Estimated by a model fitted to DFT

Formula; Method; Remark; Separation work [J m-2]
tetragonal FePt(101) on top of hexagonal Hf2S(0001); estimated r2SCAN+rVV10; -; 4.38
I4/mmm WSi2(110) on P42/mnm CoGa3(111); estimated r2SCAN+rVV10; -; 2.59
perovskite Ti3AlC(100) on top of rutile RuO2(100); estimated r2SCAN+rVV10; -; 5.39
cubic RuAl(100) on top of hexagonal YGa2(10-11); estimated r2SCAN+rVV10; -; 4.5
trigonal TiTe2(0001) on top of tetragonal TiAl(001); estimated r2SCAN+rVV10; -; 2.26
rhombohedral NaHoS2(10-14) on top of monoclinic Ga4GeO8(20-1); estimated r2SCAN+rVV10; -; 0.59
cubic Ba3SnO(100) on top of rock-salt LaBi(100); estimated r2SCAN+rVV10; -; 1.01
cubic LaNi2(100) on top of cubic HfW2(110); estimated r2SCAN+rVV10; -; 4.03
Pnma Fe3C(010) on Pm-3m LuPd(100); estimated r2SCAN+rVV10; -; 3.27
cubic antiperovskite Ca3PN(110) on top of orthorhombic AgCuS(010); estimated r2SCAN+rVV10; -; 1.03
orthorhombic Au2O3(010) on top of cubic K2Se(111); estimated r2SCAN+rVV10; -; 1.01
Pnma Ir2Si(001) on Pm-3m MgAu(111); estimated r2SCAN+rVV10; -; 3.06
fcc Al(100) on top of γ′-Cu3Al(001); estimated r2SCAN+rVV10; -; 2.65
orthorhombic Ir2Si(010) on top of cubic NbC(100); estimated r2SCAN+rVV10; -; 3.05
I4/mcm Zr2Ni(101) on P4/nbm BaAl2Te4(100); estimated r2SCAN+rVV10; this method failed a lab check: work of separation; 1.9
tetragonal ThOTe(001) on top of tetragonal GeO2(100); estimated r2SCAN+rVV10; -; 0.25